Task: estimate the ML-r2SCAN+U result for CoGeLi$_2$O$_4$ (#119) (evaluated at temperature T = 300 K).
Answer: lattice thermal conductivity κ$_l$ in the absence of isotopic disorder 16.9 W m⁻¹ K⁻¹

Q: What does ML-r2SCAN give for Ba$_4$CoO$_{12}$Y$_2$Zn (#4) (evaluated at temperature T = 300 K)?
A: The lattice thermal conductivity κ$_l$ in the absence of isotopic disorder is 1.68 W m⁻¹ K⁻¹.

Task: estimate the ML-r2SCAN result for Na7LiZn16In8Te32 (Pmn21).
Answer: isotropic average of the lattice thermal conductivity tensor at room temperature without isotopic disorder (phonon Boltzmann equation, r2SCAN meta-GGA) 1.26 W m⁻¹ K⁻¹

Q: What does ML-r2SCAN+rVV10 give for SrBa2As2 (P-3m1) (at 300 K)?
A: The lattice thermal conductivity κ$_l$ in the absence of isotopic disorder is 1.15 W m⁻¹ K⁻¹.

Q: What does ML-r2SCAN+U give for CrNb$_3$O$_6$ (#1) (evaluated at temperature T = 300 K)?
A: The lattice thermal conductivity κ$_l$ in the absence of isotopic disorder is 11.8 W m⁻¹ K⁻¹.

Q: What does ML-r2SCAN give for IrKO$_6$Pr$_2$ (#14) (evaluated at temperature T = 300 K)?
A: The lattice thermal conductivity κ$_l$ in the absence of isotopic disorder is 2.67 W m⁻¹ K⁻¹.

Task: estimate the ML-r2SCAN+rVV10 result for AlBiS$_4$Sr (#11) (temperature: 300).
Answer: isotropic average of the lattice thermal conductivity tensor at room temperature without isotopic disorder (phonon Boltzmann equation, r2SCAN meta-GGA) 1.10 W m⁻¹ K⁻¹

Q: What does ML-r2SCAN give for BeHgO$_2$ (#131) (evaluated at temperature T = 300 K)?
A: The lattice thermal conductivity κ$_l$ in the absence of isotopic disorder is 14.1 W m⁻¹ K⁻¹.

Q: What does ML-r2SCAN give for lutetium titanate (#23) (evaluated at temperature T = 300 K)?
A: The lattice thermal conductivity κ$_l$ in the absence of isotopic disorder is 2.71 W m⁻¹ K⁻¹.

Q: What does ML-r2SCAN give for La2Bi2Se2OF6 (P63/m) (at 300 K)?
A: The lattice thermal conductivity κ$_l$ in the absence of isotopic disorder is 1.31 W m⁻¹ K⁻¹.

Q: What does ML-r2SCAN+rVV10 give for AgAuMgS$_2$ (#152)?
A: The isotropic average of the lattice thermal conductivity tensor at room temperature without isotopic disorder (phonon Boltzmann equation, r2SCAN meta-GGA) is 0.86 W m⁻¹ K⁻¹.

Q: What does ML-r2SCAN+rVV10 give for niobium oxytribromide (#24) (evaluated at temperature T = 300 K)?
A: The lattice thermal conductivity κ$_l$ in the absence of isotopic disorder is 2.36 W m⁻¹ K⁻¹.